Crystal & Symmetry & Theory & Result \\
\hline
Li4Sc12CoIr3 & I41/a & ML-r2SCAN+rVV10 & daylight through a 10 nm film 32.1 % \\
GaRuO(CrO4) & P-1 & ML-r²SCAN & transverse sound speed 3.90 km/s \\